Estimated by a model fitted to DFT

| Compound | Method | Remark | Work of separation [J m-2] |
|---|---|---|---|
| LuPd (110)/Sc2Se3 (001) | ML-predicted r2SCAN+rVV10 | this method failed a lab check: work of separation | 1.3 |
| Pr2O2Se (0001)/BaGeF6 (11-20) | ML-predicted r2SCAN+rVV10 | - | 0.7 |
| YIr2 (111)/NbPd3 (001) | ML-predicted r2SCAN+rVV10 | - | 4.2 |
| Cr (100)/LaCd (111) | ML-predicted r2SCAN+rVV10 | - | 2 |
| NbIr (101)/CaS (100) | ML-predicted r2SCAN+rVV10 | this method failed a lab check: work of separation | 1 |
| Fm-3m AgCl(100) on F-43m BeTe(110) | ML-predicted r2SCAN+rVV10 | - | 0.8 |
| Pd4S (001)/Ta5B6 (010) | ML-predicted r2SCAN+rVV10 | - | 5 |
| Ag2F (01-11)/V (110) | ML-predicted r2SCAN+rVV10 | - | 3.5 |
| I4/mmm TaNi2(001) on Imma Zn2SnO4(001) [spinel (100)] | ML-predicted r2SCAN+rVV10 | this method failed a lab check: work of separation | 2.5 |
| TaB2 (0001)/W2B (101) | ML-predicted r2SCAN+rVV10 | - | 6 |
| PrMg2 (110)/Ti5Si3 (10-10) | ML-predicted r2SCAN+rVV10 | - | 2.7 |
| film of Ce (001) on YOF (0001) | ML-predicted r2SCAN+rVV10 | this method failed a lab check: a work of adhesion's change between two substrates | 0.8 |
| LaCu2 (10-11)/Pt6Si5 (001) | ML-predicted r2SCAN+rVV10 | - | 2.9 |
| TiO2 (101) (I4_1/amd)/K2Se3 (100) | ML-predicted r2SCAN+rVV10 | - | 0.5 |
| CuMnAs (100)/Ca (100) | ML-predicted r2SCAN+rVV10 | - | 1.8 |
| Ni3Sn4 (001)/RbN3 (001) | ML-predicted r2SCAN+rVV10 | this method failed a lab check: work of separation | 0.5 |